Properties predicted by machine learning for real and hypothetical materials (not simulated directly).

Calculations on the interface of AlAsP (P fraction 0.625) with InAlP (In fraction 0.25) on a (001) GaAs substrate with ML-HSE06 + SOC (remark: this method failed a lab check) yield a band offset CBM(In<sub>0.25</sub>Al<sub>0.75</sub>P) − CBM(AlAs<sub>0.375</sub>P<sub>0.625</sub>) of 0.08 eV.
With ML-HSE06 + SOC, we obtain for the interface of AlGaN (Al fraction 0.125) with In<sub>0.125</sub>Al<sub>0.5625</sub>Ga<sub>0.3125</sub>N on a (10−10) In<sub>0.1875</sub>Ga<sub>0.8125</sub>N substrate (remark: this method failed a lab check) a band offset CBM(In<sub>0.125</sub>Al<sub>0.5625</sub>Ga<sub>0.3125</sub>N) − CBM(Al<sub>0.125</sub>Ga<sub>0.875</sub>N) of 0.14 eV.
Calculations on In0.5625Ga0.4375As/Hg0.1875Mg0.8125S0.75Te0.25 on InP(001) with ML-HSE06 + SOC (remark: this method failed a lab check) yield a band offset CBM(Hg<sub>0.1875</sub>Mg<sub>0.8125</sub>S<sub>0.75</sub>Te<sub>0.25</sub>) − CBM(In<sub>0.5625</sub>Ga<sub>0.4375</sub>As) of 0.60 eV.
With ML-HSE06 + SOC, we obtain for In0.75Ga0.25As0.1875P0.8125/In0.8125Al0.1875As0.75Sb0.25 on GaSb(001) (remark: this method failed a lab check) a band offset CBM(In<sub>0.8125</sub>Al<sub>0.1875</sub>As<sub>0.75</sub>Sb<sub>0.25</sub>) − CBM(In<sub>0.75</sub>Ga<sub>0.25</sub>As<sub>0.1875</sub>P<sub>0.8125</sub>) of -0.07 eV.
With ML-HSE06 + SOC, we obtain for In0.875Ga0.125As/GaAs0.0625Sb0.9375 on GaSb(001) (remark: this method failed a lab check) a band offset CBM(GaAs<sub>0.0625</sub>Sb<sub>0.9375</sub>) − CBM(In<sub>0.875</sub>Ga<sub>0.125</sub>As) of 0.79 eV.
Calculations on the interface of GaSb with InAlAs (In fraction 0.0625) on a (001) GaAs substrate with ML-HSE06 + SOC (remark: this method failed a lab check) yield a band offset CBM(In<sub>0.0625</sub>Al<sub>0.9375</sub>As) − CBM(GaSb) of -0.05 eV.
Calculations on the interface of HgZnTe (Hg fraction 0.5) with InAlAs (In fraction 0.0625) on a (110) MgTe substrate with ML-HSE06 + SOC (remark: this method failed a lab check) yield a band offset CBM(In<sub>0.0625</sub>Al<sub>0.9375</sub>As) − CBM(Hg<sub>0.5</sub>Zn<sub>0.5</sub>Te) of 0.02 eV.
With ML-HSE06 + SOC, we obtain for MgS/In0.125Ga0.875As0.875Sb0.125 on In0.375Al0.625As(001) (remark: this method failed a lab check) a band offset CBM(In<sub>0.125</sub>Ga<sub>0.875</sub>As<sub>0.875</sub>Sb<sub>0.125</sub>) − CBM(MgS) of -0.89 eV.
With ML-HSE06 + SOC, we obtain for the interface of In<sub>0.5</sub>Al<sub>0.1875</sub>Ga<sub>0.3125</sub>P with Al<sub>0.3125</sub>Ga<sub>0.6875</sub>As<sub>0.625</sub>P<sub>0.375</sub> on a (001) InP substrate (remark: this method failed a lab check) a band offset CBM(Al<sub>0.3125</sub>Ga<sub>0.6875</sub>As<sub>0.625</sub>P<sub>0.375</sub>) − CBM(In<sub>0.5</sub>Al<sub>0.1875</sub>Ga<sub>0.3125</sub>P) of -0.03 eV.
With ML-HSE06 + SOC, we obtain for the interface of InGaP (In fraction 0.25) with In<sub>0.6875</sub>Al<sub>0.3125</sub>As<sub>0.4375</sub>P<sub>0.5625</sub> on a (001) GaAs substrate (remark: this method failed a lab check) a band offset CBM(In<sub>0.6875</sub>Al<sub>0.3125</sub>As<sub>0.4375</sub>P<sub>0.5625</sub>) − CBM(In<sub>0.25</sub>Ga<sub>0.75</sub>P) of -0.15 eV.
Calculations on In0.75Al0.25As0.3125P0.125Sb0.5625/In0.125Al0.8125Ga0.0625Sb on MgSe0.1875Te0.8125(110) with ML-HSE06 + SOC (remark: this method failed a lab check) yield a band offset CBM(In<sub>0.125</sub>Al<sub>0.8125</sub>Ga<sub>0.0625</sub>Sb) − CBM(In<sub>0.75</sub>Al<sub>0.25</sub>As<sub>0.3125</sub>P<sub>0.125</sub>Sb<sub>0.5625</sub>) of 1.00 eV.
Calculations on the interface of GaSb with In<sub>0.375</sub>Al<sub>0.1875</sub>Ga<sub>0.4375</sub>Sb on a (001) GaSb substrate with ML-HSE06 + SOC (remark: this method failed a lab check) yield a band offset CBM(In<sub>0.375</sub>Al<sub>0.1875</sub>Ga<sub>0.4375</sub>Sb) − CBM(GaSb) of 0.09 eV.
Calculations on the interface of ZnCdSe (Zn fraction 0.8125) with InSb on a (110) GaAs substrate with ML-HSE06 + SOC (remark: this method failed a lab check) yield a band offset CBM(InSb) − CBM(Zn<sub>0.8125</sub>Cd<sub>0.1875</sub>Se) of -0.43 eV.
Calculations on the interface of InGaP (In fraction 0.25) with GaAs on a (001) Ge substrate with ML-HSE06 + SOC (remark: this method failed a lab check) yield a band offset CBM(GaAs) − CBM(In<sub>0.25</sub>Ga<sub>0.75</sub>P) of -0.21 eV.
With ML-HSE06 + SOC, we obtain for the interface of ZnCdSe (Zn fraction 0.25) with InAs on a (001) Zn<sub>0.25</sub>Cd<sub>0.75</sub>Se substrate (remark: this method failed a lab check) a band offset CBM(InAs) − CBM(Zn<sub>0.25</sub>Cd<sub>0.75</sub>Se) of -0.34 eV.
With ML-HSE06 + SOC, we obtain for the interface of In<sub>0.3125</sub>Ga<sub>0.6875</sub>As<sub>0.75</sub>Sb<sub>0.25</sub> with InP on a (001) In<sub>0.875</sub>Al<sub>0.125</sub>As substrate (remark: this method failed a lab check) a band offset CBM(InP) − CBM(In<sub>0.3125</sub>Ga<sub>0.6875</sub>As<sub>0.75</sub>Sb<sub>0.25</sub>) of 0.26 eV.
Calculations on the interface of InAsP (P fraction 0.5) with Zn<sub>0.875</sub>Cd<sub>0.125</sub>S<sub>0.5</sub>Te<sub>0.5</sub> on a (001) InP substrate with ML-HSE06 + SOC (remark: this method failed a lab check) yield a band offset CBM(Zn<sub>0.875</sub>Cd<sub>0.125</sub>S<sub>0.5</sub>Te<sub>0.5</sub>) − CBM(InAs<sub>0.5</sub>P<sub>0.5</sub>) of 0.82 eV.
Calculations on the interface of In<sub>0.125</sub>Al<sub>0.3125</sub>Ga<sub>0.5625</sub>As with AlGaAs (Al fraction 0.6875) on a (110) AlSb substrate with ML-HSE06 + SOC (remark: this method failed a lab check) yield a band offset CBM(Al<sub>0.6875</sub>Ga<sub>0.3125</sub>As) − CBM(In<sub>0.125</sub>Al<sub>0.3125</sub>Ga<sub>0.5625</sub>As) of 0.39 eV.
With ML-HSE06 + SOC, we obtain for the interface of GaAsSb (Sb fraction 0.1875) with In<sub>0.5625</sub>Ga<sub>0.4375</sub>P<sub>0.5625</sub>Sb<sub>0.4375</sub> on a (110) GaAs substrate (remark: this method failed a lab check) a band offset CBM(In<sub>0.5625</sub>Ga<sub>0.4375</sub>P<sub>0.5625</sub>Sb<sub>0.4375</sub>) − CBM(GaAs<sub>0.8125</sub>Sb<sub>0.1875</sub>) of -0.13 eV.
Calculations on the interface of InGaN (In fraction 0.125) with AlAs on a (0001) GaN substrate with ML-HSE06 + SOC (remark: this method failed a lab check) yield a band offset CBM(AlAs) − CBM(In<sub>0.125</sub>Ga<sub>0.875</sub>N) of 0.41 eV.
With ML-HSE06 + SOC, we obtain for the interface of GaAsP (P fraction 0.4375) with GaAs on a (001) GaP substrate (remark: this method failed a lab check) a band offset CBM(GaAs) − CBM(GaAs<sub>0.5625</sub>P<sub>0.4375</sub>) of -0.10 eV.
With ML-HSE06 + SOC, we obtain for Zn0.5625Cd0.4375S/In0.375Ga0.625As0.25P0.75 on GaAs(110) (remark: this method failed a lab check) a band offset CBM(In<sub>0.375</sub>Ga<sub>0.625</sub>As<sub>0.25</sub>P<sub>0.75</sub>) − CBM(Zn<sub>0.5625</sub>Cd<sub>0.4375</sub>S) of 0.29 eV.
Calculations on the interface of Zn<sub>0.8125</sub>Cd<sub>0.1875</sub>S<sub>0.4375</sub>Se<sub>0.5625</sub> with GaP on a (001) GaAs substrate with ML-HSE06 + SOC (remark: this method failed a lab check) yield a band offset CBM(GaP) − CBM(Zn<sub>0.8125</sub>Cd<sub>0.1875</sub>S<sub>0.4375</sub>Se<sub>0.5625</sub>) of 0.07 eV.
With ML-HSE06 + SOC, we obtain for the interface of Cd<sub>0.625</sub>Mg<sub>0.375</sub>S<sub>0.8125</sub>Te<sub>0.1875</sub> with InGaAs (In fraction 0.375) on a (001) GaAs substrate (remark: this method failed a lab check) a band offset CBM(In<sub>0.375</sub>Ga<sub>0.625</sub>As) − CBM(Cd<sub>0.625</sub>Mg<sub>0.375</sub>S<sub>0.8125</sub>Te<sub>0.1875</sub>) of -0.18 eV.